ML estimates for real and hypothetical materials (not calculations)

Crystal, Functional, Remark, Electron barrier from the first layer into the second [eV]
"junction between BiScO₃ and BaₓCa₁₋ₓSnO₃ (x = 0.5), (001) orientation, at the in-plane lattice constant of KTaO₃", an ML model of a dielectric-dependent hybrid+SOC, this method failed a lab check, -0.87
β-Al1.25In0.5Ga0.25O3/β-Al1.5In0.25Ga0.25O3 on β-AlIn0.5Ga0.5O3(010), an ML model of a dielectric-dependent hybrid+SOC, this method failed a lab check, 0.53
β-AlGaO3/β-Al0.75In0.5Ga0.75O3 on β-AlIn0.25Ga0.75O3(001), an ML model of a dielectric-dependent hybrid+SOC, this method failed a lab check, -0.89
"junction between BaₓSr₁₋ₓHfO₃ (x = 0.5) and BaZrₓTi₁₋ₓO₃ (x = 0.75), (001) orientation, at the in-plane lattice constant of SrGeO₃", an ML model of a dielectric-dependent hybrid+SOC, this method failed a lab check, -1.36
"junction between KTaₓNb₁₋ₓO₃ (x = 0.25) and BaₓSr₁₋ₓTiO₃ (x = 0.5), (001) orientation, at the in-plane lattice constant of LaScO₃", an ML model of a dielectric-dependent hybrid+SOC, this method failed a lab check, 0.40
"junction between PbZrₓHf₁₋ₓO₃ (x = 0.25) and YInO₃, (001) orientation, at the in-plane lattice constant of LaScO₃", an ML model of a dielectric-dependent hybrid+SOC, this method failed a lab check, 0.83
"junction between β-Al₀.₂₅In₀.₅Ga₁.₂₅O₃ and β-(InₓGa₁₋ₓ)₂O₃ (x = 0.25), (−201) orientation, at the in-plane lattice constant of β-In₀.₅Ga₁.₅O₃", an ML model of a dielectric-dependent hybrid+SOC, this method failed a lab check, -0.13
"junction between PbSnO₃ and KₓNa₁₋ₓTaO₃ (x = 0.5), (001) orientation, at the in-plane lattice constant of Ba₀.₅Sr₀.₅HfO₃", an ML model of a dielectric-dependent hybrid+SOC, this method failed a lab check, 0.20
LaScO3/KTaO3 on SrTiO3(001), an ML model of a dielectric-dependent hybrid+SOC, this method failed a lab check, -2.68
"junction between SrₓCa₁₋ₓSnO₃ (x = 0.5) and CaₓPb₁₋ₓSnO₃ (x = 0.5), (001) orientation, at the in-plane lattice constant of SrZrO₃", an ML model of a dielectric-dependent hybrid+SOC, this method failed a lab check, 0.22
LaScO3/CaTiO3 on Sr0.5Pb0.5Hf0.75Ge0.25O3(001), an ML model of a dielectric-dependent hybrid+SOC, this method failed a lab check, -2.41
"junction between BaₓSr₁₋ₓHfO₃ (x = 0.5) and SrZrO₃, (001) orientation, at the in-plane lattice constant of BaZr₀.₇₅Sn₀.₂₅O₃", an ML model of a dielectric-dependent hybrid+SOC, this method failed a lab check, -0.15